Estimated by a model fitted to DFT

ML-estimated r2SCAN gives interstitial zinc diffusion in TiO2 in I41/amd (anatase, charge 0) an activation energy for migration of 0.83 eV.

estimated r2SCAN predicts that the -2 state of Be substituting Zn and migrating via a Zn vacancy in ZnTe in F-43m (zinc-blende) has a long-range migration barrier of 1.46 eV.

ML-estimated HSE06 predicts that B on Hf moving with a neighbouring V_Hf with charge -5 in HfO2 in Pca21 (polar orthorhombic) has a migration barrier of 2.06 eV.

ML-HSE06 gives Sn hopping via vacancies in ZrO2 in P42/nmc (tetragonal, on Zr's site, paired with a vacancy of Zr, charge -4) a migration barrier of 3.02 eV.

surrogate r2SCAN predicts that Pd migration by the vacancy mechanism in C in Fd-3m (diamond-cubic, on C's site, paired with a vacancy of C, charge -1) has an activation energy for migration of 7.95 eV.

ML-predicted r2SCAN gives vacancy-mediated Mg_C (V_C partner) in rock-salt TiC a migration barrier of 4.89 eV.

surrogate r2SCAN gives Ta-site Sb with an adjacent Ta vacancy in rock-salt TaC a migration barrier of 4.72 eV.

estimated HSE06 gives interstitial Br atoms [+3] in SiGe (ordered zinc-blende) a migration barrier of 2.06 eV.

ML-estimated r2SCAN gives N substituting O and migrating via a O vacancy in charge state 0 in ZrSiO4 in I41/amd (zircon-type) a kinetic barrier to long-range diffusion of 3.26 eV.

estimated r2SCAN gives P_O + V_O complex in the +1 charge state in α-quartz SiO2 an energy barrier for diffusion (excluding formation) of 3.9 eV.

ML-estimated r2SCAN predicts that Pd on interstitial sites [+1] in zinc-blende GaAs has a migration barrier of 0.25 eV.

estimated r2SCAN gives Pd on interstitial sites in the +1 charge state in BN in P63/mmc (hexagonal) a diffusion barrier of 0.16 eV.

ML-predicted r2SCAN gives substitutional Te on the N sublattice diffusing with a N vacancy in ZrN in Fm-3m (rock-salt) a migration energy of 4.26 eV.

ML-estimated r2SCAN gives substitutional Ti on the Si sublattice diffusing with a Si vacancy with charge -4 in 4H-SiC a migration enthalpy of 3.63 eV.

ML-HSE06 gives nickel migration by the interstitial mechanism in SrTiO3 in I4/mcm (tetragonal, charge +3) a kinetic barrier to long-range diffusion of 2.02 eV.

ML-estimated r2SCAN predicts that W migration by the vacancy mechanism in Al2O3 in C2/m (θ-phase, on Al's site, paired with a vacancy of Al, charge -2) has a kinetic barrier to long-range diffusion of 2.94 eV.